Estimates, from a fitted model

For each compound: ML-estimated longitudinal sound velocity [km·s⁻¹]; ML-estimated bulk modulus K [GPa]; ML-estimated enthalpy of formation [eV per atom]
CaZn(SiS3)2 | 5.2 45.7 -1.2
VHg intermetallic (space group #221) | 3.88 112 0.12
Zn0.16Cd1.84Si0.44Sn0.55Sb0.01 (space group #225) | 3.50 53 0.02
lithium praseodymium germanide (LiPrGe) | 4.43 59 -0.74
Mg1.75Be0.25Ge0.79Sn0.2Sb0.01 | 5.8 54 -0.29
Na0.55Ga0.5Ge0.5O2 | 4.84 57 -2.1
ScW2 intermetallic | 4.83 196 -0.03
KSeClO | 2.94 15.3 -1.3
Fe0.35Ni0.65 intermetallic | 5.8 179 -0.08
Hg0.9Zn0.1Te | 2.84 44.1 -0.19
Zn2Si2As3P | 5.6 80 -0.29
K4HN | 3.77 14.6 -0.14
hafnium yttrium nickel arsenide (Hf2YNi4As4) | 4.97 137 -0.9
LuNi0.97BiFe0.03 intermetallic | 3.84 99 -0.67
ZnGeSb2 | 4.10 57 -0.08
Ga8SbAs7 | 4.87 71 -0.37
CaMg0.2Zn1.8Sb2 | 3.91 49.4 -0.55
YInIr | 4.00 115 -0.69
TiZnGe2Sb2 (space group #216) | 4.56 77 -0.28
Ni3V2Ba3TeO14 | 5.1 84 -2.3
Ba0.25C8.75H20Br5N | 2.82 10.1 -0.25
H2Pb3CSeS8 | 2.75 25.0 -0.22
manganese silicide (Mn7Si) | 5.7 123 -0.17
DyPRh3 | 5.1 177 -1.0
CeP2Pt2 | 4.36 134 -1.1
DyTi12 intermetallic | 5.5 96 -0.02
Ba0.42Ni4Sb8.4Sn3.6 | 4.21 76 -0.27
Ba6Ge6Cr4Ag2O25 | 5.2 97 -2.4
ZnTiNi2Ge2 | 5.6 142 -0.48
Ge1.4Sn0.6Sb2Te5 | 3.05 36.5 -0.20
zinc nickel oxide (Zn0.13Ni0.87O) | 6.8 187 -1.3
Hf0.15Zr0.85 | 4.44 94 -0.07